Approximate values from a learned model for known or invented materials:

We ran ML-r²SCAN+rVV10 with HSE06 band edges on O on P's site in InP [F-43m] (remark: further charges may be stable) and found that its transition level above valence band (0/-1) is 1.34 eV.